Machine-learning estimates, not calculations

Task: estimate the estimated r2SCAN+rVV10 result for P63/mmc Be(0001) on Pm-3m TlBr(110) (remark: this method failed a lab check: work of separation).
Answer: work of separation W_sep 0.4 J/m2

Task: estimate the estimated r2SCAN+rVV10 result for a film of Pmmn TaNi3(100) on Im-3m Ta(100).
Answer: work of separation W_sep 4.5 J/m2